These calculated values have been blurred a little, so none is exact.

As for diffusion of interstitial Pd in rhombohedral TaLiO3 (charge state 0) (remark: In r2SCAN a form with the displaced host atom further from the guest, or the host further rearranged, lies up to 0.4 eV below the lowest compact form), the upper bound on the migration barrier (in all three dimensions) with approximate r2SCAN comes out at about 0.42 eV.
When an As–S defect pair (As_C–S_C) in C (Fd-3m) (remark: As_C–S_C(+3) may not be converged) is treated with approximate HSE06, the transition level below conduction band (+3/+2) is 4.0 eV.
Approximate HSE06 predicts the metastable transition level below conduction band (+3/+2) for S on O's site next to S on O's site in beta-Ga2O3 (C2/m) to be 4.04 eV.
With exchange and correlation described by approximate PBE0, the binding energy (positive if they attract) (C_O(-2) + C_O(-2) → C_O–C_O(-4)) for a C–C defect pair (C_O–C_O) in m-HfO2 (remark: a level of C_O–C_O may be missing) is about -1.22 eV.
System: Ga- or In-site B at the In0.5Ga0.5P-on-GaAs(001) interface (2D concentration of 0.78×10¹⁴ atoms per cm²); functional: approximate r2SCAN; segregation energy (from the interior of In0.5Ga0.5P): about -0.07 eV.
Estimated segregation energy from the bulk for Se for Si in plane 1 (site 2, with 2 Ti and 3 Si as neighbours) at a contact of amorphous Ti0.50Si0.50 on Si, sample 13 (approximate r2SCAN (Ansatz, on VASP's structure)): about -1.56 eV.
For a Mg–Si defect pair (Mg_Al–Si_Al) in alpha-Al2O3 (R-3c) (remark: some electrons of Mg_Al–Si_Al(-4) may be the host's own; some electrons of Si_Al(-3) may be the host's own), the binding energy (positive if they attract) (Mg_Al(-1) + Si_Al(-3) → Mg_Al–Si_Al(-4)) expected from approximate r2SCAN is about -0.54 eV.
This section concerns P-doped hcp-Co at 800 K, whose free energy of segregation to grain boundaries in approximate r2SCAN is about -0.3 eV.
Approximate r2SCAN with hybrid band edges predicts the hole barrier for amorphous Ga0.7Zr0.3O1.65 on Si (remark: a learned potential made the glass; this method failed its lab check) to be about 4.48 eV.
With exchange and correlation described by approximate r2SCAN (Ansatz, on a learned potential's structure, grain ang: 15, mesh ang: 42, relaxed ang: 9), the segregation energy per defect for a Σ3(112) grain boundary in tungsten with carbon segregated to interstitial site 1, in a 2-fold cell is about -1.7 eV.
For a system consisting of AgGaS2(110) contacted by CoSi2(111) (remark: this method failed a lab check: a barrier's change between two metals on one substrate), the approximate r2SCAN+rVV10 with HSE06 band edges hole barrier is 1.4 eV.
Modelling the Rh Σ19(331) GB with interstitial S at site 1 in a 2-fold supercell with approximate r2SCAN, one finds that the segregation energy per defect is -2.30 eV.
[approximate r2SCAN] The shift of the band offsets (Al0.25Ga0.75N less GaN) for Al- or Ga-site B at the Al0.25Ga0.75N-on-GaN(0001) interface (2D concentration of 0.71×10¹⁴ atoms per cm²) is 0.01 eV.
Entry for an interfacial Se_Ge or Se_Si defect in the Si0.5Ge0.5/Si(111) heterostructure (2D concentration of 1.95×10¹⁴ atoms per cm²) (remark: the alloy is an ordered stand-in): approximate r2SCAN segregation energy (from the interior of Si) = about 0.1 eV.
If you need the metastable transition level below conduction band (+3/+2) for Mg on Ga's site next to N on O's site in beta-Ga2O3 (C2/m), approximate HSE06 gives 2.40 eV.
Within approximate r2SCAN, the segregation energy per defect for a Σ13(510) copper grain boundary with sulfur substituted at the compressed site and a vacancy at the spacious site comes to about -0.38 eV.
The approximate r2SCAN result for the unrelaxed work of separation of amorphous Al2O3 covered by LaTa (remark: a learned potential made the glass) is about 2.71 J/m².
Checked the approximate HSE06 segregation energy (from the interior of Si0.25Ge0.75) for interstitial lithium at the interface of germanium grown on (001)-oriented Si0.25Ge0.75 (2D concentration of 1.59×10¹⁴ atoms per cm²) (remark: the alloy is an ordered stand-in) and got about 0.0 eV.
